Q: What does ML-r2SCAN+rVV10 give for the CuSe2Cl bilayer (remark: this method failed a lab check)?
A: The work of separation W_sep is 0.28 J/m^2.

Q: What does ML-r2SCAN+rVV10 give for the TaFeTe2 bilayer (remark: this method failed a lab check)?
A: The work of separation W_sep is 0.36 J/m^2.

Q: What does ML-r2SCAN+rVV10 give for bilayer SiP (remark: this method failed a lab check)?
A: The work of separation W_sep is 0.25 J/m^2.

Task: estimate the ML-r2SCAN+rVV10 result for the MnGa2S4 bilayer (remark: this method failed a lab check).
Answer: work of separation W_sep 0.30 J/m^2